| crystal | method | valence offset (film less substrate) [eV] |
|---|---|---|
| Pna21 MgSiN2(010) on Fm-3m SrO(100) | ML-r2SCAN+rVV10 with HSE06 band edges | 1.22 |